Predictions of a model fitted to DFT:

When Zn4Sc5 [#12] is calculated with ML-r2SCAN, the plasma energy is 2.34 eV. When a-SiTiTaOxNy (Si:Ti:Ta = 50:30:20, O:N = 68:32) is calculated with ML-r2SCAN (remark: a learned potential made the glass), the energy of formation is -2.27 eV atom⁻¹. We ran ML-r2SCAN on La5V2Pt3 [Pmmm] and found that its room-temperature resistivity is 186 μΩ cm. We ran ML-r2SCAN on Ba3BO4F [#62] and found that its effective mass (holes) is 2.94 m₀. We ran ML-HSE06 on the (110) surface plane of NaSbF6 [#225] (from the bulk band edges) and found that its ionization potential is 11.83 eV. When P63/mmc SrCuAs(0001) on P63/mmc SrIn2P2(0001), fit 2 is calculated with ML-r2SCAN+rVV10 with HSE06 band edges, the hole barrier from SrCuAs into SrIn2P2 is 0.36 eV. When an In0.25Ga0.75As0.125Sb0.875/InAs heterostructure, coherently strained to (001)-oriented GaSb is calculated with ML-HSE06 + spin-orbit coupling (remark: this method failed a lab check), the electron barrier from In0.25Ga0.75As0.125Sb0.875 into InAs is -0.65 eV. When the (0001) surface plane of PdBe3Pt2 [#164] is calculated with ML-r2SCAN, the DFT-r2SCAN adsorption energy of atomic oxygen is -0.29 eV. When AlNaS2 [#166] is calculated with ML-HSE06, the predicted band gap is 3.82 eV. When Na3FrCl4 [#63] is calculated with ML-r2SCAN, the effective mass (holes) is 2.98 m₀. We ran ML-r2SCAN with HSE06 band edges on Sn_i in SnZrO3 [#62] (remark: further charges may be stable) and found that its ε(0/+1) − E_v is 1.93 eV. When a-LaZrOxNy (La:Zr = 71:29, O:N = 63:37) is calculated with ML-r2SCAN with HSE06's shift (remark: a learned potential made the glass; this method failed a lab check), the predicted optical gap E_opt from Tauc extrapolation is 3.04 eV.